Provenance: each value below was estimated by a machine-learned model emulating the named method, and none was calculated or measured. Some random noise has been added.

For Te at a site normally held by Si where Ti2AlN (MAX phase) meets Si(110) (remark: an idealized interface), the segregation energy (energy change on moving the dopant from inside the semiconductor to its most stable interface site) expected from ML-estimated r2SCAN meta-GGA is -1.7 eV.
We consider substitutional In on the Si site at the Mo3Si (A15)/Si(110) interface (remark: an idealized interface), for which the ML-estimated r2SCAN meta-GGA bulk-to-interface transfer energy (dopant energy at the best interface site minus that in the semiconductor) is -1.4 eV.
The table lists the ML-estimated r2SCAN meta-GGA segregation energy per dopant atom for Fe at an interstitial site at an interface site in the a-SrO/SiGe(100) stack (remark: an idealized interface; a learned potential made the glass) as about 0.16 eV.
Our ML-estimated r2SCAN meta-GGA estimate of the interface segregation energy (referenced to the dopant inside the semiconductor, negative if the best interface site attracts it) for an interface between a-ErLaO3 and Si(100) containing the Pd_i defect (remark: an idealized interface; a learned potential made the glass) is -0.01 eV.
In the case of an extra Na atom between lattice sites at the interface of a-HfSiO4 on Si(100) (remark: an idealized interface; a learned potential made the glass), the interfacial dopant segregation energy from ML-estimated r2SCAN meta-GGA is about -3.6 eV.
